Predictions of a model fitted to DFT for materials that may not exist:

When Cr5O2(PO4)2 (P-1) is calculated with ML-r2SCAN+U, the hole mass is 30 m_e.